A machine-learned model estimated all of the following values to approximate the stated functional; they are not calculations or measurements. Some random noise has been added.

For interstitial Ru and substitutional Sr in adjacent positions in the germanium lattice (remark: all defects neutral), we find the estimated HSE06 binding energy to be 2.09 eV.
In the case of interstitial Nb attached to a vacant site bordered by two Ga in substitutional positions in Ge, the trap binding energy (last interstitial only, all species neutral, positive if trapped) from estimated HSE06 is 3.0 eV.
We report the estimated HSE06 defect binding energy (pair and separate parts all uncharged, positive means bound) for Cr substituting for Ge next to one F atom in place of a host Si atom in SiGe, ordered as zinc blende (the real alloy is random) as about 1.7 eV.
The estimated HSE06 number for the trapping energy (energy released when the neutral cluster binds one more neutral interstitial) of an interstitial Pt atom added to the Sb4V complex in Si is 1.46 eV.
Turning to interstitial vanadium next to Cd substituting for Si in SiGe, ordered as zinc blende (the real alloy is random), the estimated HSE06 neutral complex binding energy amounts to 1.6 eV.
Note that the estimated HSE06 pair binding strength (energy by which the neutral pair lies below its separate neutral constituents) for SiGe (F-43m) with Ga occupying one Si site sitting right next to B on the Ge sublattice is 0.27 eV.
System: an interstitial Ta atom bound to the vacancy-centred Se4V cluster in Si (Fd-3m); functional: estimated HSE06; sequential binding energy (energy with which the preformed neutral cluster holds one further neutral interstitial): 0.59 eV.
The value we adopt for the estimated HSE06 pairwise binding energy of a complex of Co at a site normally held by Si and a single Sc interstitial at nearest-neighbour separation in SiGe, ordered as zinc blende (the real alloy is random) (remark: all defects neutral) is about 2.29 eV.
In estimated HSE06, the binding energy associated with an extra Hf atom between lattice sites next to one Co atom in an interstitial position in SiGe, ordered as zinc blende (the real alloy is random) (remark: all defects neutral) is 1.4 eV.
The value we adopt for the estimated HSE06 neutral-pair binding energy (positive when the pair is more stable than its separate neutral parts) of a single Cl interstitial as a nearest neighbour of O at an interstitial site in silicon is 0.5 eV.
We consider SiGe, ordered as zinc blende (the real alloy is random) containing Al on the Ge sublattice and Zr on the Si sublattice as nearest neighbours, for which the estimated HSE06 pair binding energy (neutral charge states, negative if unbound) is 0.2 eV.
The short answer is that the estimated HSE06 sequential binding energy (energy with which the preformed neutral cluster holds one further neutral interstitial) for a single Cl interstitial added to a complex of one vacancy and four B on adjoining lattice sites in germanium is 4.94 eV.
If estimated HSE06 is used for a pair of adjacent defects in SiGe, ordered as zinc blende (the real alloy is random) comprising a single Y atom replacing Ge and the Zn_i defect, the resulting pair binding energy (energy of the isolated neutral defects minus that of the neutral pair) is 3.65 eV.
